FeIr2Pd4Ru (space group Pnma) | ML-r²SCAN | total magnetic moment per atom 0.001 μB per atom
Ir4Ti4Sr5Rb3O24 (space group #187) | ML-r²SCAN | total magnetic moment per atom 0.002 μB per atom
W4OsGa3 (space group I4/mcm) | ML-r²SCAN | total magnetic moment per atom 0.000 μB per atom
Rh4HfGe3 (space group #139) | ML-r²SCAN+rVV10 | total magnetic moment per atom 0.000 μB per atom